NaZr₂(VO₄)₃ (space group R-3c) was studied in ML-r2SCAN shifted to the HSE06 gap, where its refractive index for 589 nm light polarised normal to the c axis equals 2.0.

Ca₂AgF₅ (space group P4/mmm) was studied in ML-r2SCAN shifted to the HSE06 gap, where its refractive index for 589 nm light polarised normal to the c axis equals 1.5.

Within ML-r2SCAN shifted to the HSE06 gap, BaCe2MnS5 (space group I4/mcm) is found to have a refractive index for 589 nm light polarised normal to the c axis of 2.6.

Within ML-r2SCAN+rVV10 shifted to the HSE06 gap, K₂RaS₂ (space group P-3m1) is found to have a refractive index for 589 nm light polarised normal to the c axis of 2.0.

HgNiWO₆ (space group P312) was studied in ML-r2SCAN+U shifted to the HSE06 gap, where its refractive index for 589 nm light polarised normal to the c axis equals 3.2.

Within ML-r2SCAN shifted to the HSE06 gap, Cs₄RbK₃F₈ (space group R-3m) is found to have a refractive index for 589 nm light polarised normal to the c axis of 1.5.

GaSnNbO₆ (space group P-31c) was studied in ML-r2SCAN shifted to the HSE06 gap, where its refractive index for 589 nm light polarised normal to the c axis equals 2.2.

Within ML-r2SCAN shifted to the HSE06 gap, Ca2Mg12HgF30 (space group I41/amd) is found to have a refractive index for 589 nm light polarised normal to the c axis of 1.4.

AlThIrO₆ (space group P-31c) was studied in ML-r2SCAN shifted to the HSE06 gap, where its refractive index for 589 nm light polarised normal to the c axis equals 1.9.

Within ML-r2SCAN+U shifted to the HSE06 gap, Cr₂InSbO₆ (space group R3) is found to have a refractive index for 589 nm light polarised normal to the c axis of 2.4.

Within ML-r2SCAN+rVV10 shifted to the HSE06 gap, Cs₂TaI₂Br₄ (space group I4/mmm) is found to have a refractive index for 589 nm light polarised normal to the c axis of 2.0.

ZnInAlS₄ (space group I-4) was studied in ML-r2SCAN+rVV10 shifted to the HSE06 gap, where its refractive index for 589 nm light polarised normal to the c axis equals 2.4.

Within ML-r2SCAN shifted to the HSE06 gap, Lu2O2(CN2) (space group P-3m1) is found to have a refractive index for 589 nm light polarised normal to the c axis of 1.9.

Rb3LiGa2BrCl9 (space group R-3) was studied in ML-r2SCAN+rVV10 shifted to the HSE06 gap, where its refractive index for 589 nm light polarised normal to the c axis equals 1.7.

KLi6TaO6 (space group R-3m) was studied in ML-r2SCAN shifted to the HSE06 gap, where its refractive index for 589 nm light polarised normal to the c axis equals 1.8.

Within ML-r2SCAN+rVV10 shifted to the HSE06 gap, Y₃SiN₄H (space group I4/mcm) is found to have a refractive index for 589 nm light polarised normal to the c axis of 2.6.

Within ML-r2SCAN shifted to the HSE06 gap, LiSc₂NbO₆ (space group R3) is found to have a refractive index for 589 nm light polarised normal to the c axis of 2.1.

Within ML-r2SCAN+U+rVV10 shifted to the HSE06 gap, Mg3MnInCoBr11 (space group R-3m) is found to have a refractive index for 589 nm light polarised normal to the c axis of 2.0.

GaCrAsO₆ (space group P4₂nm) was studied in ML-r2SCAN+U shifted to the HSE06 gap, where its refractive index for 589 nm light polarised normal to the c axis equals 2.8.

SeO₂F₂ (space group P4/mmm) was studied in ML-r2SCAN+rVV10 shifted to the HSE06 gap, where its refractive index for 589 nm light polarised normal to the c axis equals 1.7.

Ho₂CF₂ (space group P-3m1) was studied in ML-r2SCAN shifted to the HSE06 gap, where its refractive index for 589 nm light polarised normal to the c axis equals 3.1.

Within ML-r2SCAN+rVV10 shifted to the HSE06 gap, Cs3RbK4I8 (space group R-3m) is found to have a refractive index for 589 nm light polarised normal to the c axis of 1.7.

Within ML-r2SCAN shifted to the HSE06 gap, CoAl₂Ir₃S₈ (space group R3m) is found to have a refractive index for 589 nm light polarised normal to the c axis of 3.7.

Within ML-r2SCAN shifted to the HSE06 gap, Cr2(CN2)3 (space group R-3c) is found to have a refractive index for 589 nm light polarised normal to the c axis of 2.2.